Source of all values: a machine-learned model estimating the named method's output, not calculations or measurements. Some random noise has been added.

Here the dopant segregation energy (best interface site relative to the semiconductor interior, negative if the interface is preferred) for an interstitial Au atom at the interface of Ti3Cu4 on Si(110) (remark: an idealized interface) is given by ML-predicted r2SCAN as -3.1 eV.
For an extra Ni atom between lattice sites placed at the Ti-on-Si(100) interface (remark: an idealized interface), the ML-predicted r2SCAN segregation energy (minimum dopant energy over interface sites minus its energy within the semiconductor) is about -1.8 eV.
Entry for interstitial Nb at the interface that Ge(100) forms with Ru (remark: an idealized interface): ML-predicted r2SCAN dopant segregation energy (best interface site relative to the semiconductor interior, negative if the interface is preferred) = about -2.5 eV.
In the ML-predicted r2SCAN description of substitutional As where Os (hcp) meets SiGe(100) (remark: an idealized interface), the segregation energy per dopant atom is about -0.83 eV.
For a system consisting of interstitial vanadium at the interface of Sb on Ge(110) (remark: an idealized interface), the ML-predicted r2SCAN segregation energy (dopant energy at the best interface site minus that inside the semiconductor) is -1.2 eV.
For SrGe (relaxed from COD 2311053) on Si(110) with Pd at an interstitial site at the interface (remark: an idealized interface), the ML-predicted r2SCAN segregation energy (dopant energy at the best interface site minus that inside the semiconductor) is -1.7 eV.
For the Cl interstitial at the Mo/SiGe(110) interface (remark: an idealized interface), we find the ML-predicted r2SCAN segregation energy (dopant energy at the best interface site minus that inside the semiconductor) to be -3.1 eV.
Applied to an interstitial Ti atom at an interface site in the Ta3Au (relaxed from COD 1510309)/Si(110) stack (remark: an idealized interface), ML-predicted r2SCAN gives the interfacial dopant segregation energy as about -3.58 eV.
For a system consisting of one W atom in an interstitial position at the Ge(110) face beneath a layer of TaSi2 (remark: an idealized interface), the ML-predicted r2SCAN dopant segregation energy is about -3.57 eV.
Entry for Se at a site normally held by Si at the interface of CaSi on Si(110) (remark: an idealized interface): ML-predicted r2SCAN interface segregation energy (lowest-energy interface site minus semiconductor bulk site) = about -2.5 eV.
Checked the ML-predicted r2SCAN dopant segregation energy (positive if the dopant prefers the semiconductor interior to every interface site) for Ni3Sn4 on Si(100) with P at a site normally held by Si at the interface (remark: an idealized interface) and got about -1.1 eV.
The entry for B at an interstitial site at the buried interface of VSi2 (CrSi2 type)-covered Ge(111) (remark: an idealized interface) records the ML-predicted r2SCAN dopant segregation energy (positive if the dopant prefers the semiconductor interior to every interface site) as -4.0 eV.
With exchange and correlation described by ML-predicted r2SCAN, the minimum segregation energy (interface minus semiconductor interior, at the most favourable site) for an extra Li atom between lattice sites at the buried interface of In (body-centred tetragonal)-covered SiGe(100) (remark: an idealized interface) is -0.42 eV.
With ML-predicted r2SCAN, the segregation energy for the Sc interstitial at an interface site in the PtGe2/Si(110) stack (remark: an idealized interface) is -3.3 eV.
The short answer is that the ML-predicted r2SCAN interface segregation energy (lowest-energy interface site minus semiconductor bulk site) for the Zn-on-Si substitution at the buried interface of Ti (hcp)-covered SiGe(110) (remark: an idealized interface) is -1.5 eV.
For the segregation energy per atom (most stable interface position minus a position inside the semiconductor) for substitutional Sb at the interface between VIr and Si(100) (remark: an idealized interface), the ML-predicted r2SCAN value is -0.93 eV.
Within the ML-predicted r2SCAN approximation, the segregation energy (final minus initial energy as the dopant leaves the semiconductor interior for the best interface site) for Sn on the Ge sublattice at the interface of Zr3Si2 on Ge(111) (remark: an idealized interface) takes the value -0.6 eV.
If you need the segregation energy (minimum dopant energy over interface sites minus its energy within the semiconductor) for the Ag interstitial at the interface that SiGe(110) forms with Ni3B (remark: an idealized interface), ML-predicted r2SCAN gives about -2.35 eV.
